| Crystal | Symmetry | Case | Method | Remark | Result |
|---|---|---|---|---|---|
| amorphous Te0.59Ge0.27Si0.14 | - | - | ML-r²SCAN+D3 | a learned potential made the glass | formation energy E_f 0.05 eV/atom |
| NiMo2O6 | C2/m | - | ML-r²SCAN+U | - | effective mass of electrons 4.3 m₀ |
| In0.1875Al0.8125P/In0.75Ga0.25P on GaAs(001) | - | - | ML-HSE06 with spin–orbit coupling | this method failed a lab check | valence band lineup (In0.1875Al0.8125P measured from In0.75Ga0.25P) -0.44 eV |
| In4Sb3Te | I-42m | (001) surface plane | ML-r²SCAN+rVV10 | - | surface energy σ 0.43 J m⁻² |
| Ta4AlC3 (0001) on a CuAlTe2 (103) substrate | - | - | ML-r²SCAN+rVV10 | this method failed a lab check | ideal work of separation (W_sep) 2.39 J m⁻² |
| BiTi2NbO8 | Amm2 | - | ML-r²SCAN+U, with PBEsol+U's ε∞ | - | static dielectric constant ε_0 78 |
| bilayer Bi2SeS2 | - | - | ML-r²SCAN+rVV10 | this method failed a lab check | work of adhesion (W_ad) 0.273 J m⁻² |
| Sr2Ca2BeP6 | C2 | Sr-on-Ca antisite defect (Sr_Ca) | ML-HSE06 | further charges may be stable | donor level (+1/0) above E_v 0.01 eV |
| CdInPS | R3m | Cr substituting for In (Cr_In) | ML-HSE06 | further charges may be stable | acceptor level (0/−1) above E_v 1.11 eV |
| Sr3In2P4 | Pnnm | Dy substituting for Sr (Dy_Sr) | ML-r²SCAN+rVV10 with HSE06 band edges | further charges may be stable; 4f levels left out | donor level (+1/0) above E_v 1.33 eV |
| CaZr0.75Ti0.25O3/Ba0.5Ca0.5Hf0.25Ti0.75O3 on SrSnO3(001) | - | - | an ML model of a dielectric-dependent hybrid with spin–orbit coupling | this method failed a lab check | conduction band lineup (Ba0.5Ca0.5Hf0.25Ti0.75O3 measured from CaZr0.75Ti0.25O3) -0.98 eV |
| Mg2Ge3 | Cmce | (001) surface plane | ML-r²SCAN | - | surface energy σ 0.66 J m⁻² |
| NaAg7Al8O16 | P1 | - | ML-PBE0 | without LO-TO splitting | ω_max(Γ) 877 cm-1 |
| ScAu3 | I4/mmm | (100) surface plane | ML-r²SCAN | - | electron work function 4.46 eV |
| CaCoWO5 | C2/c | - | ML-r²SCAN+U | - | effective mass of electrons 1.86 m₀ |
| Tl2Sr3O6 | Pbam | - | ML-HSE06 | without LO-TO splitting | ω_max(Γ) 549 cm-1 |
| Ba2LaC10O3 | P21/c | - | ML-r²SCAN | - | predicted VBM–CBM gap 0.00 eV |
| PbGeC2 | Pna2_1 | (100) surface plane | ML-r²SCAN | - | VBM depth below vacuum 4.62 eV |
| K2PdSi5S12 | I4/mcm | - | ML-r²SCAN | - | heat of formation -0.89 eV/atom |
| I41/a SrWO4(112) on F-43m ZnS(110) | - | - | ML-r²SCAN+rVV10 with HSE06 band edges | - | valence band lineup (SrWO4 measured from ZnS) -2.33 eV |
| ScCu2Hg | Fm-3m | Cu_Hg–Hg_Cu double antisite, charge: 0 | ML-r²SCAN | - | formation energy of a pair of neighbouring anti-site defects 0.44 eV |
| HfZr2RuO8 | P-1 | - | ML-r²SCAN | - | shear modulus G 97 GPa |
| bilayer La2TeI2 | - | - | ML-r²SCAN+rVV10 | this method failed a lab check | work of adhesion (W_ad) 0.206 J m⁻² |
| HgZn3Te4 | Pmn21 | Al on Zn's site, in the growth that favours it most | ML-r²SCAN+rVV10 with HSE06 band edges | further charges may be stable | defect formation energy with E_F halfway between the VBM and CBM 0.40 eV |